Note: every value here is a machine-learned estimate of the named method's result; none was calculated or measured. Some random noise has been added.

At the ML-HSE06 level, the binding energy (positive if they attract) (between neutral defects) for a vacancy of Si next to Zr on Hf's site in HfSiO4 (I41/amd) is -1.1 eV.
Estimated dopant segregation energy (positive if the dopant prefers the semiconductor interior to every interface site) for a single Zn interstitial at the plane of contact between Mo3Si (A15) and Si(110) (remark: an idealized interface) (ML-r2SCAN): -2.3 eV.
The value we adopt for the ML-r2SCAN work of separation (relaxed separated slabs minus the joined interface, per unit area, with the impurity on its preferred side) of a layer of TiN(001) on a substrate of NiGe(210) (MnP type) with 1.1e15 H atoms per square centimetre sandwiched between them (remark: not checked against measurements) is 0.3 J/m².
Our ML-HSE06 estimate of the stepwise interstitial binding energy for diamond-cubic germanium (Fd-3m) containing interstitial C attached to a complex of one vacancy and three Bi on adjoining lattice sites (remark: all defects neutral) is about 1.5 eV.
For reference, the ML-r2SCAN relaxed work of separation (impurity left on the energetically preferred surface) for the Ni(111)/Ga2O3(0001) (corundum structure) interface after the addition of H at an areal density of 10.9 nm^-2 (remark: not checked against measurements) is 0.8 J/m².
Property: minimum segregation energy (interface minus semiconductor interior, at the most favourable site); system: substitutional In on the Si site located at the Si(001)/Zn boundary (remark: an idealized interface); ML-r2SCAN value: -1.6 eV.
Checked the ML-HSE06 binding energy (positive if they attract) (between neutral defects) for an Ag atom occupying a Ge lattice site next to interstitial H (Ag(Ge)–H(i)) in zinc-blende Si0.5Ge0.5 (F-43m, cubic, ordered alloy) and got 1.8 eV.
